Approximate values: calculated results with some random noise added.

The approximate HSE06 result for the association energy (neutral defects, energy released on pairing) of the B_Si-H_i complex in β-silicon nitride is 4.25 eV.
The entry for the N_As-O_As complex in zinc-blende gallium arsenide (F-43m) records the approximate HSE06 association energy (neutral defects, energy released on pairing) as 0.19 eV.
At the approximate HSE06 level, the association energy (neutral defects, energy released on pairing) for the S_O-Sn_Zn complex in B4 zinc oxide is about 0.00 eV.
Note on Be on Si's site next to Cl on C's site in 4H-SiC (P63mc): association energy (neutral defects, energy released on pairing) with approximate HSE06 is 6.60 eV.
Result for the Ca_Hf-Si_Hf complex in m-hafnium oxide (remark: the host may rearrange around Ca_Hf–Si_Hf(0); the host may rearrange around Ca_Hf(0)), approximate HSE06 level, association energy (neutral defects, energy released on pairing): about 1.86 eV.
For the Ag_Zn-Al_Zn complex in wurtzite zinc oxide, approximate HSE06 gives the association energy (neutral defects, energy released on pairing) as about 2.36 eV.
The approximate HSE06 result for the association energy (neutral defects, energy released on pairing) of the Cl_O-Zr_Al complex in alpha-alumina is about 2.1 eV.
The approximate HSE06 prediction for the association energy (neutral defects, energy released on pairing) of the F_O-H_i complex in bixbyite yttrium oxide is 3.9 eV.
Approximate HSE06 predicts the association energy (neutral defects, energy released on pairing) for the Al_Hf-S_O complex in monoclinic hafnium oxide (remark: a level of Al_Hf–S_O may be missing) to be about 2.55 eV.
Based on approximate HSE06, the association energy (neutral defects, energy released on pairing) for the Al_Zr-Hf_Zr complex in monoclinic zirconia is estimated at -0.18 eV.
